Values estimated by a neural network for possibly hypothetical materials

When LaSi on amorphous SiO2 is calculated with ML-r²SCAN (remark: a learned potential made the glass; this method failed a lab check), the effective work function is 3.11 eV.

We ran ML-r²SCAN on a crystalline Au3W gate on a-Al2O3, with 7 interfacial O atoms per nm² (remark: a learned potential made the glass; this method failed a lab check) and found that its effective work function is 6.12 eV.

We ran ML-r²SCAN on an Os3Al gate on a-Al2O3, with 7 interfacial O atoms per nm² (remark: a learned potential made the glass; this method failed a lab check) and found that its effective work function is 4.95 eV.

We ran ML-r²SCAN on a W3Mg gate on a-ZrO2 (remark: a learned potential made the glass; this method failed a lab check) and found that its effective work function is 3.62 eV.

We ran ML-r²SCAN on a CaY gate on a-Al2O3 (remark: a learned potential made the glass; this method failed a lab check) and found that its effective work function is 3.28 eV.

We ran ML-r²SCAN on Al3Rh on amorphous SiO2 (remark: a learned potential made the glass; this method failed a lab check) and found that its effective work function is 3.98 eV.

When a Pt3Sr gate on a-Al2O3 is calculated with ML-r²SCAN (remark: a learned potential made the glass; this method failed a lab check), the effective work function is 3.78 eV.

When Cu3Be on amorphous ZrO2 with 2 O/nm² between them is calculated with ML-r²SCAN (remark: a learned potential made the glass; this method failed a lab check), the effective work function is 4.14 eV.

When a crystalline WYN2 gate on a-HfSiO4 is calculated with ML-r²SCAN (remark: a learned potential made the glass; this method failed a lab check), the effective work function is 4.03 eV.

We ran ML-r²SCAN on a crystalline Ta3NbN4 gate on a-SiO2 (remark: a learned potential made the glass; this method failed a lab check) and found that its effective work function is 4.89 eV.

When a Pt3V gate on a-Al2O3, with 4.5 interfacial O atoms per nm² is calculated with ML-r²SCAN (remark: a learned potential made the glass; this method failed a lab check), the effective work function is 5.75 eV.

When a crystalline HfTaN2 gate on a-SiO2 is calculated with ML-r²SCAN (remark: a learned potential made the glass; this method failed a lab check), the effective work function is 4.52 eV.

We ran ML-r²SCAN on a crystalline Hf3TaC4 gate on a-HfO2 (remark: a learned potential made the glass; this method failed a lab check) and found that its effective work function is 4.08 eV.

We ran ML-r²SCAN on ZrRh on amorphous HfO2 (remark: a learned potential made the glass; this method failed a lab check) and found that its effective work function is 3.66 eV.

We ran ML-r²SCAN on a CdSi gate on a-ZrO2 (remark: a learned potential made the glass; this method failed a lab check) and found that its effective work function is 3.93 eV.

When a crystalline CoCr gate on a-Al2O3, with 2 interfacial O atoms per nm² is calculated with ML-r²SCAN (remark: a learned potential made the glass; this method failed a lab check), the effective work function is 4.54 eV.

We ran ML-r²SCAN on a Hf3Y gate on a-HfO2 (remark: a learned potential made the glass; this method failed a lab check) and found that its effective work function is 3.35 eV.

We ran ML-r²SCAN on a largely disordered AuRu gate on a-HfO2 (remark: a learned potential made the glass; this method failed a lab check) and found that its effective work function is 4.87 eV.

We ran ML-r²SCAN on largely disordered SrW on amorphous ZrO2 (remark: a learned potential made the glass; this method failed a lab check) and found that its effective work function is 3.50 eV.

When Ca3Au on amorphous ZrO2 is calculated with ML-r²SCAN (remark: a learned potential made the glass; this method failed a lab check), the effective work function is 3.55 eV.

We ran ML-r²SCAN on a crystalline Sr3MoN4 gate on a-ZrO2 (remark: a learned potential made the glass; this method failed a lab check) and found that its effective work function is 3.66 eV.

We ran ML-r²SCAN on an AlZr gate on a-Al2O3, with 4.5 interfacial O atoms per nm² (remark: a learned potential made the glass; this method failed a lab check) and found that its effective work function is 3.69 eV.

When SbPd on amorphous ZrO2 is calculated with ML-r²SCAN (remark: a learned potential made the glass; this method failed a lab check), the effective work function is 4.69 eV.

When Bi3W on amorphous Al2O3 with 4.5 O/nm² between them is calculated with ML-r²SCAN (remark: a learned potential made the glass; this method failed a lab check), the effective work function is 4.73 eV.

We ran ML-r²SCAN on a crystalline SrTiN2 gate on a-ZrO2 (remark: a learned potential made the glass; this method failed a lab check) and found that its effective work function is 3.76 eV.

We ran ML-r²SCAN on an Ir3Tc gate on a-HfO2 (remark: a learned potential made the glass; this method failed a lab check) and found that its effective work function is 4.59 eV.

When a Cu3Ru gate on a-ZrO2, with 2 interfacial O atoms per nm² is calculated with ML-r²SCAN (remark: a learned potential made the glass; this method failed a lab check), the effective work function is 4.55 eV.

We ran ML-r²SCAN on an In3W gate on a-ZrO2 (remark: a learned potential made the glass; this method failed a lab check) and found that its effective work function is 4.06 eV.

We ran ML-r²SCAN on a Pb3Ni gate on a-ZrO2, with 7 interfacial O atoms per nm² (remark: a learned potential made the glass; this method failed a lab check) and found that its effective work function is 4.81 eV.

We ran ML-r²SCAN on a crystalline Pd3Ag gate on a-HfO2, with 2 interfacial O atoms per nm² (remark: a learned potential made the glass; this method failed a lab check) and found that its effective work function is 5.60 eV.

We ran ML-r²SCAN on a crystalline Nb3Pt gate on a-Al2O3 (remark: a learned potential made the glass; this method failed a lab check) and found that its effective work function is 4.15 eV.

When a TaV gate on a-ZrO2 is calculated with ML-r²SCAN (remark: a learned potential made the glass; this method failed a lab check), the effective work function is 3.90 eV.